Machine-learning estimates, not calculations

* Zr₃GeO₈(001) (I4̄2m) with a BAs(110) (F4̄3m) overlayer: ML-estimated r²SCAN+rVV10 work of separation W_sep 1.35 J m-2
* Na(111) (Im3̄m) with a Ti₃Ge(101) (I4̄) overlayer: ML-estimated r²SCAN+rVV10 work of separation W_sep 1.21 J m-2
* Ge₄As₂Te₇(0001) (R3̄m) with a Hf₂Ge(211) (I4/mcm) overlayer: ML-estimated r²SCAN+rVV10 (remark: this method failed a lab check: work of separation) work of separation W_sep 1.5 J m-2
* Hf₂Te(001) (C2/m) with a Ti₂O(0001) (P3̄m1) overlayer: ML-estimated r²SCAN+rVV10 work of separation W_sep 2.53 J m-2
* ZrPtGe(001) (Pnma) with a NdHg(100) (Pm3̄m) overlayer: ML-estimated r²SCAN+rVV10 work of separation W_sep 3.29 J m-2
* I4/mcm Ta2Ni(101) on Cmcm ScSi(001): ML-estimated r²SCAN+rVV10 work of separation W_sep 3.58 J m-2
* P63/mmc Zr(10-10) on I-42m Ag2BaGeS4(100): ML-estimated r²SCAN+rVV10 (remark: this method failed a lab check: work of separation) work of separation W_sep 2.42 J m-2
* Cu₃Al(100) (Pmmn) with an YIr₂(110) (Fd3̄m) overlayer: ML-estimated r²SCAN+rVV10 work of separation W_sep 3.49 J m-2
* P63/mmc PtSn(10-11) on I4/mmm Ba2ZrO4(001): ML-estimated r²SCAN+rVV10 (remark: this method failed a lab check: work of separation) work of separation W_sep 1.07 J m-2
* CdS(111)B (F4̄3m) with a Li₂S(111) (Fm3̄m) overlayer: ML-estimated r²SCAN+rVV10 work of separation W_sep 0.86 J m-2
* Nb₆C₅(110) (C2/m) with a CoSn(101̄0) (P6/mmm) overlayer: ML-estimated r²SCAN+rVV10 work of separation W_sep 3.49 J m-2
* BaZrN₂(001) (P4/nmm) with an AuZn(110) (Pm3̄m) overlayer: ML-estimated r²SCAN+rVV10 (remark: this method failed a lab check: work of separation) work of separation W_sep 1.06 J m-2
* Ba₂ZrO₄(110) (I4/mmm) with a Ga₂O₃(011̄2) (R3̄c) overlayer: ML-estimated r²SCAN+rVV10 work of separation W_sep 1.68 J m-2
* Cmce Bi2TeO6(110) on P-3c1 Mg4Ta2O9(0001): ML-estimated r²SCAN+rVV10 work of separation W_sep 1.61 J m-2
* K₂PtCl₄(001) (P4/mmm) with a RbAlF₄(001) (P4/mbm) overlayer: ML-estimated r²SCAN+rVV10 work of separation W_sep 0.6 J m-2
* BaS₃(100) (P4̄2₁m) with a V(100) (Im3̄m) overlayer: ML-estimated r²SCAN+rVV10 (remark: this method failed a lab check: work of separation) work of separation W_sep 4.26 J m-2
* YCo₅(101̄0) (P6/mmm) with a Hf₅Te₄(110) (I4/m) overlayer: ML-estimated r²SCAN+rVV10 work of separation W_sep 2.6 J m-2
* V(110) on WSi2(110) (molybdenum disilicide structure): ML-estimated r²SCAN+rVV10 (remark: this method has passed no lab check, and failed one on pairs that react) work of separation W_sep 5.04 J m-2
* Ni₃C(011̄2) (R3̄c) with a ZrNi₃(0001) (P6₃/mmc) overlayer: ML-estimated r²SCAN+rVV10 work of separation W_sep 4.38 J m-2
* AgScO₂(011̄2) (R3̄m) with a TaB(111) (Cmcm) overlayer: ML-estimated r²SCAN+rVV10 (remark: this method failed a lab check: work of separation) work of separation W_sep 2.05 J m-2
* P63/mmc V2AlC(0001) on P6/mmm ScB2(0001): ML-estimated r²SCAN+rVV10 work of separation W_sep 6.95 J m-2
* MoP(0001) (P6̄m2) with a LaRh₂(100) (Fd3̄m) overlayer: ML-estimated r²SCAN+rVV10 work of separation W_sep 3.95 J m-2
* ZrB₂(101̄1) (P6/mmm) with a NdMg₂(110) (Fd3̄m) overlayer: ML-estimated r²SCAN+rVV10 work of separation W_sep 2.57 J m-2
* NiSb(101̄1) (P6₃/mmc) with a HfTe₂(0001) (P3̄m1) overlayer: ML-estimated r²SCAN+rVV10 work of separation W_sep 0.91 J m-2